Estimated by a model fitted to DFT

AlN (P6₃mc), diffusion of the Li_Al-Vac_Al complex, wurtzite, -5 charge state by ML-r2SCAN → migration barrier 2.09 eV
m-ZrO₂, Ni-Sc pair (NiZr–ScZr) by surrogate HSE06 (remark: shallow levels aren't counted) → ε(-3/-4) − E_v 5.16 eV
m-HfO₂, La-Re pair (LaHf–ReHf) by estimated HSE06 (remark: shallow levels aren't counted) → ε(+1/0) − E_v 2.8 eV
SiO₂ (P3₂21), migration of the Cu interstitial, α-quartz, -1 charge state by estimated HSE06 → migration barrier 0.19 eV
4H-SiC (P6₃mc), substitutional vanadium impurity at the Si site neighboring Be at an interstitial site by ML-predicted HSE06 → binding energy of the complex for E_F at the CBM (positive means attraction) 0.97 eV
β-Ga₂O₃ (C2/m), Si-Sr pair (SiGa–SrGa) by ML-estimated HSE06 → binding energy of the complex for Si_Ga• + Sr_Ga× -> (Si_Ga–Sr_Ga)• (positive means attraction) 0.36 eV